A fitted model's guesses for materials that may not exist

With ML-r2SCAN+rVV10, we obtain for I4/mmm Gd₂BiO₂(103) on a P-4m2 AlInAs₂(001) [zincblende (100)] substrate (remark: this method failed a lab check) a work of separation of 0.98 J/m^2.
Calculations on P6₃22 Ni₃N(0001) on an I-4 ZnAl₂Te₄(100) substrate with ML-r2SCAN+rVV10 (remark: this method failed a lab check) yield a work of separation of 1.74 J/m^2.
Calculations on Pnma HfSi(210) on a P6₃/mmc BaNiO₃(10-10) substrate with ML-r2SCAN+rVV10 (remark: this method failed a lab check) yield a work of separation of 2.01 J/m^2.
With ML-r2SCAN+rVV10, we obtain for R-3m Ti5Al2C3(0001) on R-3c Ga2O3(01-12) (remark: this method failed a lab check) a work of separation of 3.79 J/m^2.
With ML-r2SCAN+rVV10, we obtain for Fm-3m LiCl(100) on an I-42d AgInTe₂(001) substrate (remark: this method failed a lab check) a work of separation of 0.12 J/m^2.
Calculations on P-3m1 MgCl₂(0001) on a P4/nmm CuMnAs(110) substrate with ML-r2SCAN+rVV10 (remark: this method failed a lab check) yield a work of separation of 0.24 J/m^2.
Calculations on F-43m GaAs(100) on a R-3m RbHoS₂(0001) substrate with ML-r2SCAN+rVV10 (remark: this method failed a lab check) yield a work of separation of 0.27 J/m^2.
With ML-r2SCAN+rVV10, we obtain for Im-3m Na(110) on a Fdd2 Sr₃P₄(010) substrate (remark: this method failed a lab check) a work of separation of 0.59 J/m^2.
Calculations on P-4m2 AlInAs₂(100) [zincblende (110)] on a Fm-3m MgO(100) substrate with ML-r2SCAN+rVV10 (remark: this method failed a lab check) yield a work of separation of 0.51 J/m^2.
Calculations on P-3m1 Ba3MgNb2O9(0001) on P41212 SiO2(101) with ML-r2SCAN+rVV10 (remark: this method failed a lab check) yield a work of separation of 1.44 J/m^2.
Calculations on Imm2 Cu₂SnTe₃(010) on a R-3c Zr₃O(10-11) substrate, coincidence cell 4 with ML-r2SCAN+rVV10 (remark: this method failed a lab check) yield a work of separation of 2.56 J/m^2.
Calculations on F-43m NiMnSb(111) on a P6₃mc CdS(0001)A substrate with ML-r2SCAN+rVV10 (remark: this method failed a lab check) yield a work of separation of 1.76 J/m^2.
With ML-r2SCAN+rVV10, we obtain for Pm-3m YPt₃(110) on a P6₃/mmc PdTe(10-10) substrate (remark: this method failed a lab check) a work of separation of 2.54 J/m^2.
Calculations on F-43m ZnTe(110) on P-62m Pd2Si(10-10) with ML-r2SCAN+rVV10 (remark: this method failed a lab check) yield a work of separation of 1.30 J/m^2.
Calculations on P4₁2₁2 TeO₂(101) on a Fm-3m CoO(100) substrate with ML-r2SCAN+rVV10 (remark: this method failed a lab check) yield a work of separation of 0.76 J/m^2.
With ML-r2SCAN+rVV10, we obtain for Pm-3m MgAg(110) on a F-43m BN(110) substrate (remark: this method failed a lab check) a work of separation of 0.82 J/m^2.
Calculations on Fm-3m Au(100) on a Fm-3m LaBi(100) substrate with ML-r2SCAN+rVV10 (remark: this method failed a lab check) yield a work of separation of 1.74 J/m^2.
With ML-r2SCAN+rVV10, we obtain for Fm-3m Cu(100) on a R-3m Bi(01-12) substrate (remark: this method failed a lab check) a work of separation of 1.60 J/m^2.
With ML-r2SCAN+rVV10, we obtain for Fm-3m TaC(100) on an I4/mcm Mo₅Si₃(110) substrate (remark: this method failed a lab check) a work of separation of 3.14 J/m^2.
With ML-r2SCAN+rVV10, we obtain for Pnma Li₃PO₄(100) on a P4₂/mnm TiO₂(100) substrate (remark: this method failed a lab check) a work of separation of 0.66 J/m^2.
With ML-r2SCAN+rVV10, we obtain for Pm-3m TiIr₃(100) on a F-43m Li₂AgSb(110) substrate (remark: this method failed a lab check) a work of separation of 2.80 J/m^2.
With ML-r2SCAN+rVV10, we obtain for Pm-3m NiAl(110) on Fm-3m GeTe(111) (remark: this method failed a lab check) a work of separation of 1.18 J/m^2.
Calculations on P4₃2₁2 ZnP₂(001) on a P-3m1 CaMg₂Sb₂(0001) substrate with ML-r2SCAN+rVV10 (remark: this method failed a lab check) yield a work of separation of 0.75 J/m^2.
With ML-r2SCAN+rVV10, we obtain for I4/mmm TiAl₃(001) on a F-43m GaAs(100) substrate, coincidence cell 2 (remark: this method failed a lab check) a work of separation of 2.62 J/m^2.
Calculations on Cmcm Nb₂B₃(010) on a Fm-3m PbTe(100) substrate with ML-r2SCAN+rVV10 (remark: this method failed a lab check) yield a work of separation of 2.20 J/m^2.
With ML-r2SCAN+rVV10, we obtain for P4/nmm HfSiS(001) on a F-43m GaSb(110) substrate (remark: this method failed a lab check) a work of separation of 0.25 J/m^2.
With ML-r2SCAN+rVV10, we obtain for Fm-3m PrN(100) on a Fd-3m La₂Zr₂O₇(110) substrate (remark: this method failed a lab check) a work of separation of 0.96 J/m^2.
With ML-r2SCAN+rVV10, we obtain for Pbcn W₂C(010) on a Fm-3m MgO(100) substrate (remark: this method failed a lab check) a work of separation of 1.65 J/m^2.
Calculations on Fm-3m TiC(100) on a C2/m As₂Te₃(100) substrate with ML-r2SCAN+rVV10 (remark: this method failed a lab check) yield a work of separation of 0.44 J/m^2.
Calculations on Fm-3m HfN(100) on a Pm-3m BaSnO₃(100) substrate with ML-r2SCAN+rVV10 (remark: this method failed a lab check) yield a work of separation of 3.29 J/m^2.
With ML-r2SCAN+rVV10, we obtain for Pm-3m CoAl(111) on a R-3m Ba₂NF(0001) substrate (remark: this method failed a lab check) a work of separation of 1.31 J/m^2.
With ML-r2SCAN+rVV10, we obtain for I4/mmm Ba₂SnO₄(001) on a Pm-3m LaAlO₃(110) substrate (remark: this method failed a lab check) a work of separation of 0.63 J/m^2.